Crystal, Symmetry, System, Theory, Remark, Result
amorphous Cr58Sb32Ti10 oxide, -, -, ML-r2SCAN meta-GGA, a learned potential made the glass, formation energy -2.1 eV/atom
SrRb2CsCl5, Immm, strontium vacancy defect (Vac_Sr), ML-DD-RSH-CAM, further charges may be stable, ε(0/-1) − E_v 3.2 eV